Properties predicted by machine learning for materials that may not exist (not simulated directly):

compound, symmetry, system, functional, remark, result
melt-quenched amorphous 79Al₂O₃–19Nb₂O₅–2Bi₂O₃ (mol%), -, -, ML-r²SCAN+rVV10, a learned potential made the glass, formation energy relative to the pure elements -3.11 eV atom⁻¹
"tetragonal MgF₂(101)/orthorhombic LaScO₃(001) stack, lattice match 2", -, -, ML-r²SCAN+rVV10, this method failed a lab check, W_sep 1.80 J m⁻²
Zn₃Mn/a-Al₂O₃, -, -, ML-r2SCAN, a learned potential made the glass, unrelaxed work of adhesion 0.72 J m⁻²
amorphous Al53La36Ta11 oxynitride with 23% N, -, -, ML-r2SCAN, a learned potential made the glass, energy of formation (E_form) -2.83 eV atom⁻¹
Ac₁₄Pb₃Se₂₄, No. 5, -, ML-HSE06, -, static dielectric constant ε_0 26.3
Al₄C₄Ge, No. 186, "neutral Ge-site vacancy, under germanium-rich conditions", ML-r2SCAN, -, energy of formation 3.77 eV
C13H10F3N3O2, P-1, interstitial H, ML-HSE06, further charges may be stable, acceptor level (0/-) above E_v 2.71 eV
amorphous Al64Ir20Y16 oxynitride with 24% N, -, -, ML-r²SCAN+rVV10, a learned potential made the glass, Young's modulus 144 GPa